{"formula": "Rb2BaO2", "sg": "P21/c", "xc": "ML-r²SCAN+rVV10", "effective hole mass [m_0]": 6}
{"formula": "K8Hf8Ag8Se3S21 (001) surface", "sg": "I41/amd", "xc": "ML-r²SCAN+rVV10", "IP [eV]": 4.5}
{"formula": "Pt3P2", "sg": "Cmcm", "case": "P–Pt exchange defect, charge: 0", "xc": "ML-r2SCAN meta-GGA", "defect formation energy E_form of a closely spaced antisite pair [eV]": 2.6}
{"formula": "monolayer GeSe on Td-MoTe2", "xc": "ML-r²SCAN+rVV10 with HSE06 band edges", "remark": "this method failed a lab check", "n-type barrier height [eV]": 1.5}
{"formula": "SiB2As4O11", "sg": "C2", "xc": "ML-HSE06 hybrid DFT", "remark": "without LO-TO splitting", "ω_max(Γ) [1/cm]": 1340}
{"formula": "Al(Mn) alloy at 750 K", "xc": "ML-r2SCAN meta-GGA", "Gibbs energy of GB segregation [eV]": -0.1}
{"formula": "non-crystalline W57Fe39H4", "xc": "ML-r2SCAN meta-GGA", "remark": "a learned potential made the glass; the modulus is about 15% above a fully relaxed glass's", "Young modulus [GPa]": 189}
{"formula": "BiGa/a-Al2O3", "xc": "ML-r2SCAN meta-GGA", "remark": "a learned potential made the glass; this method failed a lab check", "eWF [eV]": 4.2}
{"formula": "Mg5CuO6 (111) surface", "sg": "C2/m", "xc": "ML-r2SCAN meta-GGA", "surface formation energy [J/m^2]": 1.3}
{"formula": "amorphous Si61Zr22B17 oxide", "xc": "ML-r²SCAN+rVV10", "remark": "a learned potential made the glass", "formation energy E_f [eV per atom]": -3.0}
{"formula": "crystalline Zr3Mg/a-Al2O3, with 7 interfacial O atoms per nm²", "xc": "ML-r2SCAN meta-GGA", "remark": "a learned potential made the glass", "unrelaxed interfacial separation energy per unit area [J/m^2]": 2.4}
{"formula": "Sc4ReSnWAu3", "sg": "R-3m", "xc": "ML-r2SCAN meta-GGA", "plasma frequency [eV]": 2.9}